- BiCuO₂ (R3̄m): ML-DFT (r2SCAN) (remark: without LO-TO splitting) highest zone-center phonon frequency 657 cm⁻¹